Output of a DFT surrogate for known or invented materials

- amorphous Ta29Ge17Sb5S49: an ML model of a learned potential specific mass 5.12 g/cm3
- B2Ba7O16Sb2Sr in Cmmm, no. 65, neutral missing barium atom (V_Ba), barium chemical potential at its upper limit: ML-DFT (r2SCAN) E_f 8.05 eV